Neural-network predictions for real and hypothetical materials.

[ML-r²SCAN] Sc2Ni2Au in P4/mbm: imaginary dielectric function ε_2 (interband only) at 0.5 eV = 78
[ML-r²SCAN] TiPd6Au2 in Fmmm: imaginary dielectric function ε_2 (interband only) at 0.5 eV = 57
[ML-r²SCAN] Zn3Rh2 in Immm: imaginary dielectric function ε_2 (interband only) at 0.5 eV = 31.8
[ML-r²SCAN] TiNbFe in Imma: imaginary dielectric function ε_2 (interband only) at 0.5 eV = 70
[ML-r²SCAN] Ni3Sn5 in Im-3m: imaginary dielectric function ε_2 (interband only) at 0.5 eV = 74
[ML-r²SCAN] Hg5Mg7 in Pmm2: imaginary dielectric function ε_2 (interband only) at 0.5 eV = 125
[ML-r²SCAN] PaY3Pt4 in Imm2: imaginary dielectric function ε_2 (interband only) at 0.5 eV = 64
[ML-r²SCAN] Mg2ZnIn in Amm2: imaginary dielectric function ε_2 (interband only) at 0.5 eV = 51
[ML-r²SCAN+rVV10] Ag2PbIrCl8 in P2/m: imaginary dielectric function ε_2 (interband only) at 0.5 eV = 4.54
[ML-r²SCAN] Hf2ScIn3Ga6 in Immm: imaginary dielectric function ε_2 (interband only) at 0.5 eV = 81
[ML-r²SCAN+rVV10] La4AsS3 in Cmmm: imaginary dielectric function ε_2 (interband only) at 0.5 eV = 14.6
[ML-r²SCAN] La2Ag4RhPd in Amm2: imaginary dielectric function ε_2 (interband only) at 0.5 eV = 52